These calculated values have been blurred a little, so none is exact.

The approximate r²SCAN with hybrid band edges result for the hole barrier of the amorphous Si0.8Y0.2O1.38N0.35–GaN interface (remark: a learned potential made the glass) is 0.10 eV.
Entry for a hexagonal Hf (10-10)/trigonal La2O2Se (01-11) stack (remark: this method failed a lab check: a barrier's change between two metals on one substrate): approximate r²SCAN+rVV10 with HSE06 band edges hole barrier = about 2.56 eV.
For the 1L-BiOCl/Ag (111) interface (remark: this method failed a lab check: a barrier's change between two contacts, against spectra), the hole barrier at the approximate r²SCAN+rVV10 with HSE06 band edges level of theory is 3.96 eV.
For a Sb3Mo gate on amorphous ZrO2 (remark: a learned potential made the glass; doubtful), the hole barrier at the approximate r²SCAN with HSE06 band edges level of theory is about 3.7 eV.
The entry for a hexagonal NbB2 (11-20)/orthorhombic Ag2BaSnS4 (010) stack (remark: this method failed a lab check: a barrier's change between two metals on one substrate) records the approximate r²SCAN+rVV10 with HSE06 band edges hole barrier as about 0.37 eV.
